Approximate values: calculated results with some random noise added.

The approximate r2SCAN prediction for the relative energy of the most stable configuration found at 4.56 Å separation (q = +1, closest pair set to zero) of a vacancy–Sr defect pair (Vac_O–Sr_La) in rhombohedral perovskite LaAlO₃ is -0.1 eV.
If you need the relative energy of the most stable configuration found at 3.79 Å separation (q = 0, closest pair set to zero) for a F–Cu defect pair (F_O–Cu_Zn) in ZnO, approximate r2SCAN gives about 0.5 eV.
Approximate r2SCAN puts the relative energy of the most stable configuration found at 4.52 Å separation (q = -1, closest pair set to zero) for N on Si's site next to Pt on Si's site in diamond cubic Si (Fd-3m) (remark: N_Si–Pt_Si(-1) has rearranged away from the named sites) at 1.5 eV.
System: a Te–Al defect pair (Te_Si–Al_Si) in Si; functional: approximate r2SCAN; relative energy of the most stable configuration found at 5.45 Å separation (q = +1, closest pair set to zero): 0.62 eV.
What does approximate r2SCAN give for the relative energy of the most stable configuration found at 3.57 Å separation (q = +4, closest pair set to zero) of an oxygen divacancy (Vac_O–Vac_O) in rhombohedral LaAlO₃? about 0.18 eV.
For a system consisting of a Zn–F defect pair (Zn_Al–F_O) in sapphire (Al₂O₃), the approximate r2SCAN relative energy of the most stable configuration found at 3.22 Å separation (q = 0, closest pair set to zero) is 0.6 eV.
Approximate r2SCAN | a vacancy–C defect pair (Vac_O–C_O) in m-ZrO₂ | relative energy of the most stable configuration found at 4.3 Å separation (q = 0, closest pair set to zero) | about 0.64 eV
The approximate r2SCAN value of the relative energy of the most stable configuration found at 3.57 Å separation (q = +2, closest pair set to zero) for a vacancy–Zr defect pair (Vac_O–Zr_Hf) in baddeleyite-type HfO₂ is about -0.01 eV.
With exchange and correlation described by approximate r2SCAN, the relative energy of the most stable configuration found at 4.87 Å separation (q = 0, closest pair set to zero) for a La–F defect pair (La_Hf–F_O) in baddeleyite-type HfO₂ is 0.3 eV.
The approximate r2SCAN functional places the relative energy of the most stable configuration found at 4.56 Å separation (q = 0, closest pair set to zero) for a Ta–Sc defect pair (Ta_Zr–Sc_Zr) in monoclinic ZrO₂ (P2₁/c) at 0.26 eV.
Here the relative energy of the most stable configuration found at 4.91 Å separation (q = -1, closest pair set to zero) for a Sr–F defect pair (Sr_Zr–F_O) in monoclinic ZrO₂ is given by approximate r2SCAN as about 0.54 eV.
With approximate r2SCAN, the relative energy of the most stable configuration found at 3.73 Å separation (q = 0, closest pair set to zero) for a Li–F defect pair (Li_Ga–F_N) in GaN is about 1.34 eV.
Result for a Ge–As defect pair (Ge_Ga–As_N) in GaN, approximate r2SCAN level, relative energy of the most stable configuration found at 3.23 Å separation (q = +1, closest pair set to zero): 0.2 eV.
Approximate r2SCAN relative energy of the most stable configuration found at 3.85 Å separation (q = 0, closest pair set to zero) for a N–B defect pair (N_Si–B_Si) in Si: about 0.05 eV.
Approximate r2SCAN | a Ta–N defect pair (Ta_Hf–N_O) in polar orthorhombic HfO₂ (Pca2₁) | relative energy of the most stable configuration found at 4.18 Å separation (q = 0, closest pair set to zero) | 0.44 eV
